These notes report only estimates from a machine-learned model of what the named methods would give, not calculations or measurements. Some random noise has been added.

The bulk-to-interface transfer energy (dopant energy at the best interface site minus that in the semiconductor) for the Ga (α-gallium)/Si(110) heterointerface hosting interstitial Ru (remark: an idealized interface), according to surrogate DFT (r2SCAN), is -2.0 eV.
The short answer is that the surrogate DFT (r2SCAN) relaxed work of separation (impurity left on the energetically preferred surface) for Ta(110) on rock salt-structured NaCl(001) with 5.8 Mn atoms per square nanometre where the two meet (remark: not checked against measurements) is 0.6 J m-2.
For silicon containing a single C interstitial attached to a single Zn2V defect (remark: all defects neutral), surrogate hybrid DFT (HSE06) gives the binding energy of the added interstitial as 4.5 eV.
Surrogate hybrid DFT (HSE06) neutral-interstitial binding energy for diamond-cubic Ge containing Cu at an interstitial site attached to a vacancy decorated with two In on adjacent substitutional sites: about 2.6 eV.
The entry for Ba(Si)–Br(Si) in diamond cubic silicon records the surrogate hybrid DFT (HSE06) binding energy (positive if they attract) (between neutral defects) as 3.37 eV.
Result for a single Mn interstitial at the plane of contact between YGe (CrB type) and Si(110) (remark: an idealized interface), surrogate DFT (r2SCAN) level, segregation energy (best interface site versus semiconductor bulk, negative values favour pile-up): -2.8 eV.
What does surrogate DFT (r2SCAN) give for the energy of segregation (dopant at the optimal interface site minus dopant in the semiconductor) of a single Cu interstitial at the interface between Mo3Ge and SiGe(110) (remark: an idealized interface)? -1.52 eV.
Question: For the interface between NiAl(110) and N-ended TaN(10-12) (tungsten carbide type) containing a sheet density of 8.0e14 S atoms per cm² (remark: this method has passed no lab check, and failed one on pairs that react), what is the film-substrate work of separation (including relaxation, with the impurity remaining on the surface where it is more stable) in surrogate r2SCAN+rVV10? Answer: 0.7 J m-2.
Property: energy of segregation (dopant at the optimal interface site minus dopant in the semiconductor); system: the TiAl2 (relaxed from COD 1528043)/Si(001) heterointerface hosting Mg on the Si sublattice (remark: an idealized interface); surrogate DFT (r2SCAN) value: -2.1 eV.
Property: relaxed work of separation (impurity left on the energetically preferred surface); system: the interface between Ni(111) and Hf-ended orthorhombic perovskite-structured SrHfO3(010) containing F at a coverage of 0.30 ML (remark: this method failed a lab check: a work of adhesion's change between two substrates); surrogate r2SCAN+rVV10 value: 1.32 J m-2.
The surrogate DFT (r2SCAN) data give the work of separation (relaxed, with the impurity staying on whichever surface gives the lower energy) for a film of K(110) on FeB-structured TiSi(001) with C at a dose of 7.1e14 cm^-2 at the interface (remark: not checked against measurements) as about 1.0 J m-2.
The surrogate hybrid DFT (HSE06) functional places the association energy (neutral defects, isolated defects minus complex) for an Ag_i-S_i pair in bixbyite indium sesquioxide (Ia-3) at 1.20 eV.
The predicted complex binding energy for neutral defects (energy cost of separating the pair) for the (In_Si + H_i) complex in 4H-silicon carbide (P6_3mc), using surrogate hybrid DFT (HSE06), is about 2.91 eV.
With the surrogate hybrid DFT (HSE06) functional, the binding energy of the complex (neutral pair from neutral constituents, > 0 is attractive) for N on Si's site next to interstitial Sc in diamond cubic Si (Fd-3m) works out to 2.5 eV.
The predicted trapping energy (energy released when the neutral cluster binds one more neutral interstitial) for the O interstitial added to a monovacancy with three S substituted in its first shell in diamond-cubic Ge, using surrogate hybrid DFT (HSE06), is about 1.40 eV.
Turning to vanadium substituting for Ge complexed with Ag substituting for Si in zinc-blende SiGe (F4̄3m, cubic, atomically ordered alloy), the surrogate hybrid DFT (HSE06) complex binding energy for neutral defects (positive = bound) amounts to about 1.1 eV.
Surrogate hybrid DFT (HSE06) binding energy of the complex (> 0 is attractive) for neutral defects for interstitial Mo next to interstitial Ti in diamond-cubic Ge (Fd-3m): 1.2 eV.
